These calculated values have been blurred a little, so none is exact.

With approximate DFT-HSE06, the metastable (2-/1-) level's depth below the conduction band minimum for the (Y_{Hf} + Al_{Zr}) complex in Hf1 O4 Zr1 (Pc, an ordered alloy) is 4.6 eV.
For the metastable (1-/0) level's depth below the conduction band minimum for the (Hᵢ + Ge_{Si}) complex in alpha-quartz SiO₂, the approximate DFT-HSE06 value is 3.84 eV.
For a vacancy of O next to interstitial H in theta-Al2O3 (C2/m) (remark: the atom fills the vacancy), the metastable (0/1+) level's depth below the conduction band minimum at the approximate DFT-HSE06 level of theory is about 0.58 eV.
Approximate DFT-HSE06 predicts the metastable (1-/0) level's depth below the conduction band minimum for the (Liᵢ + V_{Hf}) complex in m-HfO₂ (remark: the host may rearrange around v_Hf–Li_i(0)) to be about 4.00 eV.
Applied to the (Zr_{Hf} + C_{O}) complex in ferroelectric orthorhombic HfO₂, approximate DFT-HSE06 gives the metastable (0/1+) level's depth below the conduction band minimum as about 2.48 eV.
Modelling the (C_{O} + C_{O}) complex in Hf1 O4 Zr1 (Pc, an ordered alloy) (remark: a level of C_O–C_O may be missing) with approximate DFT-HSE06, one finds that the metastable (1-/0) level's depth below the conduction band minimum is about 1.47 eV.
The approximate DFT-HSE06 metastable (1-/0) level's depth below the conduction band minimum for the (Ta_{Hf} + Mg_{Hf}) complex in monoclinic HfO₂ is 5.04 eV.
Next is the (Mg_{Ti} + Al_{Ti}) complex in antiferrodistortive SrTiO₃ (remark: sensitive to the host's soft mode; the perfect host can distort, which the reference lacks), where approximate DFT-HSE06 puts the metastable (2-/1-) level's depth below the conduction band minimum at about 2.8 eV.
